Estimates, from a fitted model

For each compound: ML-estimated Debye temperature [kelvin]; ML-estimated Knoop hardness [HV]; ML-estimated highest phonon frequency [cm^-1]
Co3I10Sr4 131 110 214
Gd2Ta4Si5B6 486 1300 722
Ca2Co7P4 458 900 420
Cu6Ge5 335 577 257
Zr0.95Ga0.05As1.58Se0.39 346 529 268
Mg0.97La0.03Pd1.25Sb 271 440 248
LiNb3 286 260 370
GaGeNi 345 552 249
C3Fe2Gd2 377 800 820
Cu5Te3 215 120 201
Cd2Ge 231 210 144
CoP2.2As0.8 555 1200 469
W0.96Te0.04Ti4.2 289 440 290
CaNi2As0.9Sb1.1 284 390 253
CsInRh2 (Fm-3m) 154 260 281
SrCu2SnSe2S2 245 250 334
Ni1.04Si1.8721Ga0.0579 497 1100 380
LaSmTi7 274 310 261
Mn0.33GaCo2.67 379 470 297
AgPrSe3Zn 220 190 207
As2Cu2La 282 310 208
Na0.73Al0.98Si1.27Ga0.014 398 330 470
Cr0.8Ru0.2 496 553 288
LuAuPd4 (F-43m) 246 430 246
Li6Zn6Cd3As8 329 360 318
LaRuS3 311 440 365
HoSiPd 296 659 321
Gd0.97Y0.03IrIn 211 523 207
GeTa3 (Pm-3n) 256 900 205
In2Ni2Sn 264 500 227
Re0.24Sn0.76 249 340 198
Ta5Mg24 313 210 311